Machine-learning estimates, not calculations

Calculations on a complex of Cu substituting for Hf and a Sr_Hf substitution in monoclinic HfO2 with surrogate HSE06 yield a neutral complex dissociation energy of 1.51 eV.

With estimated HSE06, we obtain for the complex formed by a Ge dopant on a C site and an interstitial vanadium atom in 4H-silicon carbide (space group P63mc) a binding energy Eb (Ge_C⁰ + vanadium_i¹⁺ → (Ge_C-vanadium_i)¹⁺, positive means attraction) of 0.46 eV.